# Machine-learning estimates (not simulated directly)

* glassy germanium-silicon-selenium-sulfur (9 at.% Ge, 19 at.% Si, 13 at.% Se and 59 at.% S): ML-hybrid DFT (HSE06) (remark: a learned potential made the glass) estimated gap without tail states 3.20 eV
* TmNiGe2 in Cmcm, neutral Ni-site vacancy (V(Ni)), in the nickel-rich limit: ML-DFT (r2SCAN) formation energy 1.09 eV